Q: What does ML-r²SCAN with HSE06 band edges give for F on O's site in Sr2Bi2O5 (space group P21/m) (remark: further charges may be stable)?
A: The trap level Et − Ev (+/0) is 2.73 eV.

Task: estimate the ML-DD-RSH-CAM result for a potassium-on-vanadium antisite defect in orthorhombic KVO9S2 (space group No. 19) (remark: further charges may be stable).
Answer: trap level Et − Ev (+/0) 2.23 eV